Estimates, from a fitted model

Table. ML-estimated thermal conductivity [W/(m K)].
Zr0.88Ti0.12CoSb is 11.5
BeTlICl2 is 0.499
monoclinic Sc0.09Yb1.91Si2O7 (#12) is 4.60
Sr0.25Ca0.75Cl2 is 1.51
Eu2BPN2 is 4.00
Ca2.958Mn0.0027Mg0.0003Fe0.099Al1.94Si3O12 is 7.2
YInMoN4 is 6.2
orthorhombic Zr2CoO5 (#63) is 3.52
BiCl is 1.19
SrCu(CO3)2 is 2.45
Y3Ga2BO9 is 3.34
LiCa3BeFe3Sb5 is 2.03
BiSiO3 is 2.37
Ge0.9Sb2Sn0.1Te4 is 0.70
SiO4H8Br4 is 1.12
Tm4CuSiPdS10 is 1.11
Sm2Hf2O7 is 1.96
Ca3GdO6Rh is 1.91
CsBaF3 is 1.55
Si3P4Pd is 9.0
Ga5In3O12 is 11.0
orthorhombic CuInSeCl2 (#63) is 1.23
ZrTlNi is 10.2
YAgSe2 is 1.00